# Machine-learning estimates for real and hypothetical materials (not first-principles results)

With ML-r²SCAN+U, we obtain for Cu2FeO7SmSr2 (#46) (remark: 4f levels left out) a predicted band-gap energy of 1.06 eV.

Calculations on a-S48As27Ge25 with an ML model of a learned potential yield a ρ_mass of 3.29 g/cm^3.

Calculations on Ni(IO3)2·4H2O(20-1) surface (#14) with ML-r²SCAN+rVV10 yield a surface energy σ of 0.41 J m⁻².

Calculations on the (100) face of indium tin oxide (In3SnO6) (#206) with ML-DFT (r2SCAN) yield an E_vac − EF of 4.07 eV.